{"compound": "Rb3Pb2Cl7", "space_group": "#139", "system": "(001) face", "method": "ML-r2SCAN+U+rVV10", "VBM depth below vacuum [eV]": 5.50}
{"compound": "Au(111)/Ta3N5(110) interface", "method": "ML-r2SCAN+rVV10 with HSE06 band edges", "barrier height ΦBn [eV]": 0.63}
{"compound": "amorphous As17In14Se69", "method": "ML-r2SCAN+rVV10", "remark": "a learned potential made the glass", "formation energy [eV/atom]": -0.18}
{"compound": "a-Al2O3-ZrO2-Ta2O5 (molar ratio 52.4:41.3:6.3)", "method": "ML-r2SCAN with HSE06's shift", "remark": "a learned potential made the glass; this method failed a lab check", "estimated optical gap E_opt from Tauc extrapolation [eV]": 5.26}
{"compound": "TiNiRuZn", "space_group": "F-43m", "method": "ML-r2SCAN", "modulus of rigidity (G) [GPa]": 87}
{"compound": "Na2RaCd2O4", "space_group": "#12", "method": "ML-r2SCAN", "electron effective mass [m_0]": 0.35}
{"compound": "Ba3RhSe5", "space_group": "#2", "system": "(01-1) face", "method": "ML-r2SCAN", "work function φ [eV]": 3.81}
{"compound": "pyrite-type PdSb2(100)/cubic Gd2O3(110) interface", "method": "ML-r2SCAN+rVV10 with HSE06 band edges", "remark": "this method failed a lab check; 4f levels left out", "barrier height ΦBn [eV]": 2.33}
{"compound": "LuNbS3", "space_group": "Ima2", "method": "ML-r2SCAN+rVV10", "ΔHf [eV/atom]": -1.79}
{"compound": "Ag3SF", "space_group": "#146", "system": "(01-12) face", "method": "ML-r2SCAN", "surface energy per unit area [J m⁻²]": 0.34}
{"compound": "a-Si0.75Ti0.25O1.24N0.51", "method": "an ML model of a learned potential", "density [g/cm3]": 2.81}
{"compound": "MgPdV2O8", "space_group": "Pm", "method": "ML-HSE06", "ε_inf": 4.91}